Estimates from a network trained on simulations for possibly hypothetical materials (not simulated directly).

When tetragonal Fe3 Ti2 Zr1 [P4/mmm] is calculated with ML-r2SCAN, the bare plasma frequency ω_pl is 4.0 eV.